Surrogate-model predictions

| Formula | Symmetry | Case | Functional | Result |
|---|---|---|---|---|
| sphalerite (ZnS) | - | H atom at an interstitial site beside a W atom occupying a Zn site | estimated HSE06 | energy lowering upon pairing, W_Zn(0) + H_i(-1) → W_Zn–H_i(-1) 0.81 eV |
| SiGe, ordered as zinc blende (the real alloy is random) | - | oxygen replacing a silicon atom beside a B_Ge substitution | estimated HSE06 | energy lowering upon pairing, B_Ge(-1) + O_Si(0) → B_Ge–O_Si(-1) 0.27 eV |
| α-Al2O3 | - | Be_Al-W_Al complex | estimated HSE06 | charge-conserving binding energy for Be_Al(-1) + W_Al(-1) → Be_Al–W_Al(-2) -0.23 eV |
| c-In2O3 | - | interstitial Co next to interstitial Co | ML-HSE06 | binding energy in the neutral charge state -0.16 eV |
| zinc-blende GaP | F-43m | C at a P site next to Ge in place of one Ga atom | ML-HSE06 | binding energy of the complex formed via C_P(-1) + Ge_Ga(+1) → C_P–Ge_Ga(0) 0.56 eV |
| HfSiO4 | I41/amd | Ge_Hf substitutional defect adjacent to the K_i defect | surrogate HSE06 | binding energy (positive if they attract) (Fermi level at mid-gap) 0.59 eV |
| polar orthorhombic HfO2 | Pca21 | Sr occupying one Hf site as a nearest neighbour of the Al_Hf substitutional defect | ML-predicted HSE06 | binding energy evaluated at the conduction band's bottom 0.11 eV |
| β-Si3N4 | - | Cd in place of one Si atom next to a Ge atom occupying a Si site | ML-predicted HSE06 | binding energy (positive if they attract) (Fermi level at the valence band's top) 0.06 eV |
| wurtzite BeO | P63mc | Ba_Be substitutional defect immediately neighbouring the Be monovacancy | ML-predicted HSE06 | binding energy (positive if they attract) (Ba_Be(+1) + v_Be(0) → Ba_Be–v_Be(+1)) 3.17 eV |
| diamond cubic Si | - | Ag_Si-Pt_Si pair | surrogate HSE06 | pair binding energy at total charge -1 1.72 eV |
| wurtzite AlN | - | Se substituting for N in the first coordination shell of Zr occupying one Al site | ML-predicted HSE06 | binding energy (positive if they attract) (Se_N(+1) + Zr_Al(0) → Se_N–Zr_Al(+1)) 0.41 eV |
| rhombohedral LaAlO3 | - | nearest-neighbour configuration of one Cd atom in place of a host La atom and Hf occupying one La site | estimated HSE06 | charge-conserving binding energy for Cd_La(+1) + Hf_La(+1) → Cd_La–Hf_La(+2) 0.16 eV |